amorphous Sb17Sn7As10Te66 was studied in ML-r2SCAN+rVV10 (remark: a learned potential made the glass), where its Young's modulus equals 21.5 GPa. Within ML-r2SCAN+U+rVV10, monoclinic HfMgLa2O6 in P21/c is found to have a shear modulus of 84 GPa. Within ML-DFT-r2SCAN, (Dy,Ra)O_x-inserted amorphous SiO2/HfO2 (inserted cations: 50% Dy, 50% Ra) (remark: a learned potential made the glass; this method failed a lab check; the HfO2 is largely crystalline) is found to have a threshold shift of -0.767 V. SiGe (18.75% Ge)/MgSeTe (6.25% Te) on Ge(001) was studied in ML-HSE06+SOC (remark: this method failed a lab check), where its hole barrier from the first layer into the second equals 1.44 eV. NaNbO3/BaSn0.25Ge0.75O3 on LaInO3(001) was studied in an ML model of a dielectric-dependent hybrid+SOC (remark: this method failed a lab check), where its electron barrier from the first layer into the second equals -1.44 eV. Within ML-DFT-r2SCAN, trigonal Ga4Co3PdCa2 in P-3m1 is found to have a predicted band gap of 0.00 eV. In0.0625Ga0.9375As0.8125P0.1875/In0.625Al0.375As on GaAs(001) was studied in ML-HSE06+SOC (remark: this method failed a lab check), where its hole barrier from the first layer into the second equals -0.08 eV. Within ML-DFT-r2SCAN, orthorhombic PtSnV2N6 in Pmn21 is found to have a predicted band gap of 0.18 eV. Within ML-DFT-r2SCAN, monoclinic Cu12Mo3O36S5 in Pm is found to have a hole mass of 7.1 m_e. Within ML-DFT-r2SCAN, cubic CuPdCoSc in F-43m is found to have a predicted band gap of 0.00 eV. Within ML-r2SCAN+rVV10 with HSE06 band edges, La(111) on Nb2O5(111) (B-type pentoxide structure) is found to have an electron barrier of 0.29 eV. monoclinic Bi16GaLa4Te6 in P2/c was studied in ML-optB86b-vdW, where its formation energy equals -0.48 eV per atom. amorphous Sn75Zn15Si10 oxide was studied in ML-r2SCAN+rVV10 (remark: a learned potential made the glass), where its density equals 6.07 g/cm³. Within ML-r2SCAN, quasi-harmonic to first order, Os3Ga in Pm-3m is found to have a mean linear thermal expansion at 300 K by r2SCAN of 7.9 10⁻⁶/K. Within ML-DFT-r2SCAN, the (111) surface of monoclinic Al2In2ZnHg3Rb4Te12 in C2/c is found to have a surface energy of 0.22 J/m². Within ML-DFT-r2SCAN, Si39C39N22 glass (at.%, 2.359 g/cm3) (remark: a learned potential made the glass) is found to have a static dielectric constant of 10.0. cubic ScPtSb(110)/cubic NaCl(100), lattice match 2 was studied in ML-r2SCAN+rVV10 (remark: this method failed a lab check), where its work of separation equals 0.42 J/m². Within ML-DFT-r2SCAN, a dilute Sc solute in Nb in Im-3m is found to have a heat of solution from its element of 0.56 eV. tetragonal Y2CaS4 in I-42d was studied in ML-DFT-r2SCAN, where its electronic permittivity by r2SCAN equals 6.61. Within ML-r2SCAN+rVV10 with HSE06 band edges, monolayer TiS3 on Re(0001) (remark: this method failed a lab check) is found to have an electron barrier of 0.02 eV. the ML MoSSe (Se side down)/Ru(10-11) interface was studied in ML-r2SCAN+rVV10 with HSE06 band edges (remark: this method failed a lab check), where its electron barrier equals 0.98 eV. Within ML-DFT-HSE06, a neutral Se vacancy defect (Vac_Se) in triclinic Sn5In6Mg2Li4Se20 in P-1 (Se-rich) is found to have a formation energy of 1.20 eV. Within ML-RPBE, the (01-12) surface of rhombohedral V8AlMn2SiB4 in R3m is found to have an adsorption energy of H by RPBE of -0.83 eV. Within ML-r2SCAN+rVV10, the ML GeS/Ca2N interface is found to have a unrelaxed work of separation of 2.28 J/m².